Estimated by a model fitted to DFT

ML-estimated r²SCAN+rVV10 gives I41/a CaWO4(112) on R-3m YOF(0001) a work of interfacial separation of 0.9 J m⁻².
ML-estimated r²SCAN+rVV10 predicts that ScB₂(0001)/Mo₂B(211) has a work of interfacial separation of 6.1 J m⁻².
ML-estimated r²SCAN+rVV10 predicts that ScS(100)/Mg(0001) has a work of interfacial separation of 0.8 J m⁻².
ML-estimated r²SCAN+rVV10 gives R-3m KErS2(10-11) on Fm-3m BaO(100) a work of interfacial separation of 0.4 J m⁻².
ML-estimated r²SCAN+rVV10 gives Zr₅Te₆(112̄0)/Ge(111) (remark: this method failed a lab check: work of separation) a work of interfacial separation of 1.6 J m⁻².
ML-estimated r²SCAN+rVV10 predicts that R-3 ZnPdF6(0001) on Fd-3m C(111) has a work of interfacial separation of 1.7 J m⁻².
ML-estimated r²SCAN+rVV10 gives Ru₄Si₃(001)/BiI₃(011̄2) (remark: this method failed a lab check: work of separation) a work of interfacial separation of 1.2 J m⁻².
ML-estimated r²SCAN+rVV10 predicts that Ta₃B₂(110)/TaRu(110) has a work of interfacial separation of 6.5 J m⁻².
ML-estimated r²SCAN+rVV10 predicts that Rh(111)/La₄Ti₃O₁₂(0001) (remark: this method failed a lab check: work of separation) has a work of interfacial separation of 1.4 J m⁻².
ML-estimated r²SCAN+rVV10 predicts that PtAl(110)/NbP(103) has a work of interfacial separation of 2.5 J m⁻².
ML-estimated r²SCAN+rVV10 predicts that Cr₃Si(110)/PtIn₂(110) has a work of interfacial separation of 3.5 J m⁻².
ML-estimated r²SCAN+rVV10 predicts that C2/m CoGe(110) on Immm CsS(011) (remark: this method failed a lab check: work of separation) has a work of interfacial separation of 0.5 J m⁻².
ML-estimated r²SCAN+rVV10 predicts that ThNi₂(101̄1)/Zr₅Te₄(110) has a work of interfacial separation of 1.7 J m⁻².
ML-estimated r²SCAN+rVV10 predicts that R32 Ni3Se2(01-12) on Ama2 Sr2SnS4(100) (remark: this method failed a lab check: work of separation) has a work of interfacial separation of 0.5 J m⁻².
ML-estimated r²SCAN+rVV10 predicts that LaNi₂(111)/YNi₂(111) has a work of interfacial separation of 3.2 J m⁻².
ML-estimated r²SCAN+rVV10 predicts that MoC(101̄0) covered by La(001) (remark: this method has passed no lab check, and failed one on pairs that react) has a work of separation (WoS) of 3.6 J m⁻².